{"compound": "a-In–Si–Sb–Te (6 at.% In, 49 at.% Si, 8 at.% Sb and 37 at.% Te)", "method": "ML-r2SCAN+rVV10", "remark": "a learned potential made the glass", "elastic modulus [GPa]": 38.2}
{"compound": "Ni3PdH", "space_group": "Pm-3n", "method": "ML-DFT (r2SCAN)", "incompressibility [GPa]": 203}
{"compound": "film of Ni2Si(001) [Pnma] on NbP(101) [I41md], lattice match 4", "method": "ML-r2SCAN+rVV10", "remark": "this method failed a lab check", "work of separation (WoS) [J/m2]": 3.42}
{"compound": "MoW gate electrode on Al2O3, with 2 interfacial O atoms per nm²", "method": "ML-DFT (r2SCAN)", "remark": "a learned potential made the glass; this method failed a lab check", "eWF [eV]": 4.21}
{"compound": "film of NdSb(100) [Fm-3m] on VN(100) [Fm-3m]", "method": "ML-r2SCAN+rVV10", "remark": "this method failed a lab check", "work of separation (WoS) [J/m2]": 0.97}
{"compound": "GaTiSbO6", "space_group": "P42nm", "method": "ML-hybrid DFT (HSE06)", "high-frequency dielectric constant": 4.53}
{"compound": "Ca2Si2S5", "space_group": "Cmc21", "system": "(100) surface, from the bulk band edges", "method": "ML-hybrid DFT (HSE06)", "E_vac − E_VBM [eV]": 5.79}
{"compound": "Al5V5Te8", "space_group": "Cm", "method": "ML-DFT (r2SCAN)", "estimated Eg [eV]": 0.34}